Surrogate-model predictions

TbZn (100) on RbDyO2 (0001)
functional: ML-estimated r²SCAN+rVV10
remark: this method failed a lab check: work of separation
work of separation: 0.66 J/m2

NbB2 (10-11) on Ti3AlC2 (0001)
functional: ML-estimated r²SCAN+rVV10
work of separation: 4.32 J/m2

Pbcn W2C(111) on Pbcn Mo2C(010)
functional: ML-estimated r²SCAN+rVV10
work of separation: 5.22 J/m2

Ir (100) on Pd3Sn (111)
functional: ML-estimated r²SCAN+rVV10
work of separation: 4.02 J/m2

Pnma Ir3Si4(100) on P-3m1 Ni2In3(0001)
functional: ML-estimated r²SCAN+rVV10
work of separation: 2.53 J/m2

Ti2InN (10-10) on TiAl (001)
functional: ML-estimated r²SCAN+rVV10
work of separation: 2.65 J/m2

Os (0001)–CoSi (001) interface
functional: ML-estimated r²SCAN+rVV10
remark: this method has passed no lab check, and failed one on pairs that react
work of separation: 4.27 J/m2

Cu (111)–Zr-terminated SrZrO3 (010) interface
functional: ML-estimated r²SCAN+rVV10
remark: this method failed a lab check: a work of adhesion's change between two substrates
work of separation: 1.15 J/m2

Ni2Si (101) on W2B (101)
functional: ML-estimated r²SCAN+rVV10
work of separation: 5.11 J/m2

Sr2SnS4 (100) on cubic GeTe (110)
functional: ML-estimated r²SCAN+rVV10
work of separation: 0.45 J/m2

Ru7B3 (10-10) on PdHg (101)
functional: ML-estimated r²SCAN+rVV10
work of separation: 2.96 J/m2

Pm-3m YZn(110) on P63/mmc Os(0001)
functional: ML-estimated r²SCAN+rVV10
work of separation: 3.91 J/m2